These calculated values have been blurred a little, so none is exact

At the approximate HSE06 level, substitutional La on the Hf site immediately neighbouring the Ti_Hf substitutional defect in hafnon (HfSiO4) shows a transition level above valence band (+1/0) of -0.07 eV.

At the approximate HSE06 level, a complex of Mg substituting for Al and a Cu_i interstitial in α-Al2O3 (remark: Mg_Al–Cu_i(+2) can rearrange into a lower defect; Mg_Al–Cu_i can rearrange into a lower defect) shows an energy released by the reaction Mg_Al(-1) + Cu_i(+3) → Mg_Al–Cu_i(+2) of 1.05 eV.

At the approximate HSE06 level, the Si_Ga-O_i pair in β-Ga2O3 shows a pair binding energy for a Fermi level at the host's own trapped hole's level of -1.41 eV.

According to approximate HSE06, a nearest-neighbor pair of a missing zirconium atom and titanium substituting for zirconium in monoclinic ZrO2 (remark: some electrons of Ti_Zr–v_Zr(-5) may be the host's own; Ti_Zr–v_Zr(-5) may not be converged; Ti_Zr–v_Zr can rearrange into a lower defect) has a ε(-4/-5) − E_V of 5.22 eV.